Within ML-r2SCAN with HSE06 band edges, F on the O site in LuTaO4 (lutetium orthotantalate) in C2/c, no. 15 (remark: further charges may be stable) is found to have a (+/0) level relative to the valence band maximum of 4.52 eV. Ge on the F site in cryolite-type sodium hexafluoroscandate was studied in ML-HSE06 (remark: further charges may be stable), where its (+/0) level relative to the valence band maximum equals 4.96 eV. Cl on Se's site in GeSe2 in P21/c was studied in ML-r2SCAN+rVV10 with HSE06 band edges (remark: further charges may be stable), where its (+/0) level relative to the valence band maximum equals 1.36 eV. Within ML-DD-RSH-CAM, a S monovacancy in Ag2 Mg1 S4 Si1 in I-4, no. 82 (remark: further charges may be stable) is found to have a (+/0) level relative to the valence band maximum of 1.34 eV. Hf on the Al site in Al2 Si1 Te1 in I-42d, no. 122 was studied in ML-HSE06 (remark: further charges may be stable), where its (+/0) level relative to the valence band maximum equals 0.97 eV. Co on the Sr site in In2 O5 Sr2 in C2/m, no. 12 was studied in ML-HSE06 (remark: further charges may be stable), where its (+/0) level relative to the valence band maximum equals 1.23 eV. Pm on the In site in Ag1 In5 Se8 in P-42m, no. 111 was studied in ML-r2SCAN+rVV10 with HSE06 band edges (remark: further charges may be stable; 4f levels left out), where its (+/0) level relative to the valence band maximum equals 0.10 eV. O on the P site in Mg2 P4 Si1 Sn1 in I-4, no. 82 was studied in ML-r2SCAN with HSE06 band edges (remark: further charges may be stable), where its (+/0) level relative to the valence band maximum equals 0.96 eV. Within ML-r2SCAN with HSE06 band edges, Nb on Hf's site in HfV2O7 in Pa-3 (remark: further charges may be stable) is found to have a (+/0) level relative to the valence band maximum of 3.35 eV. H in an interstitial position in Ag6 Mo10 S33 in P-1, no. 2 was studied in ML-HSE06 (remark: further charges may be stable), where its (+/0) level relative to the valence band maximum equals 0.74 eV. Nb on Te's site in Sb2TeSe2 in R3m was studied in ML-HSE06 (remark: further charges may be stable), where its (+/0) level relative to the valence band maximum equals 0.37 eV. Nb on the Pd site in Be1 O8 Pd1 W2 in P2221, no. 17 was studied in ML-HSE06 (remark: further charges may be stable), where its (+/0) level relative to the valence band maximum equals 2.19 eV. Within ML-HSE06, Ta on U's site in K2UO4 in I4/mmm (remark: further charges may be stable) is found to have a (+/0) level relative to the valence band maximum of 1.44 eV. In on the Te site in Mg5 P2 Te2 in Pbam, no. 55 was studied in ML-r2SCAN+rVV10 with HSE06 band edges (remark: further charges may be stable), where its (+/0) level relative to the valence band maximum equals 0.82 eV. Zn on Li's site in LiBaAs in P-6m2 was studied in ML-DD-RSH-CAM (remark: further charges may be stable), where its (+/0) level relative to the valence band maximum equals 1.18 eV. A Sb-on-In antisite in Al1 In4 Sb5 in R3m, no. 160 was studied in ML-r2SCAN+rVV10 with HSE06 band edges (remark: further charges may be stable), where its (+/0) level relative to the valence band maximum equals 0.57 eV. Within ML-r2SCAN with HSE06 band edges, a Si monovacancy in MgSiAs2 (magnesium silicon arsenide) in I-42d, no. 122 (remark: further charges may be stable) is found to have a (+/0) level relative to the valence band maximum of 0.58 eV. A native vanadium interstitial in Be14 Mg3 N15 V1 in Cmc21, no. 36 was studied in ML-HSE06 (remark: further charges may be stable), where its (+/0) level relative to the valence band maximum equals 1.93 eV. Within ML-r2SCAN with HSE06 band edges, H in an interstitial position in InVO4 (indium orthovanadate) in P2/c, no. 13 (remark: further charges may be stable) is found to have a (+/0) level relative to the valence band maximum of 2.37 eV. Si on the N site in Hf1 N2 Sr1 in R-3, no. 148 was studied in ML-r2SCAN with HSE06 band edges (remark: further charges may be stable), where its (+/0) level relative to the valence band maximum equals 1.06 eV. An Al-on-Ti antisite in Al2 O7 Ti2 in P4, no. 75 was studied in ML-DD-RSH-CAM (remark: further charges may be stable), where its (+/0) level relative to the valence band maximum equals 1.63 eV. N on the O site in Bi1 O4 Sc1 in Cmmm, no. 65 was studied in ML-r2SCAN with HSE06 band edges (remark: further charges may be stable), where its (+/0) level relative to the valence band maximum equals 0.90 eV. Within ML-r2SCAN with HSE06 band edges, a Cd-on-Ba antisite in Ba1 Cd1 F4 in I41/a, no. 88 (remark: further charges may be stable) is found to have a (+/0) level relative to the valence band maximum of 1.54 eV. Within ML-HSE06, Y on Ca's site in Ca2Pt3O8 in R-3m (remark: further charges may be stable) is found to have a (+/0) level relative to the valence band maximum of 2.02 eV. Within ML-r2SCAN with HSE06 band edges, Cl on the O site in CeO2 (ceric oxide) in Fm-3m, no. 225 (remark: further charges may be stable) is found to have a (+/0) level relative to the valence band maximum of 3.05 eV. Se on the F site in ZrF4 (zirconium(IV) fluoride) in P21/c, no. 14 was studied in ML-r2SCAN with HSE06 band edges (remark: further charges may be stable), where its (+/0) level relative to the valence band maximum equals 3.90 eV. O on the P site in As1 Mg3 P2 Y1 in P21/m, no. 11 was studied in ML-HSE06 (remark: further charges may be stable), where its (+/0) level relative to the valence band maximum equals 1.24 eV. Ge on the Ga site in Ga1 In1 P2 in P-4m2, no. 115 was studied in ML-HSE06 (remark: further charges may be stable), where its (+/0) level relative to the valence band maximum equals 1.71 eV. Within ML-HSE06, Fe on Hf's site in BaHf2O5 in C2/m (remark: further charges may be stable) is found to have a (+/0) level relative to the valence band maximum of 0.47 eV. Within ML-HSE06, interstitial O in Rb2SiO3 in Cmc21 (remark: further charges may be stable) is found to have a (+/0) level relative to the valence band maximum of 0.57 eV. Within ML-HSE06, F on the O site in O1 Si1 Sr3 in Pnma, no. 62 (remark: further charges may be stable) is found to have a (+/0) level relative to the valence band maximum of 0.68 eV. Within ML-r2SCAN with HSE06 band edges, a Se monovacancy in ZnSe (zinc monoselenide) in F-43m, no. 216 (remark: further charges may be stable) is found to have a (+/0) level relative to the valence band maximum of 1.36 eV.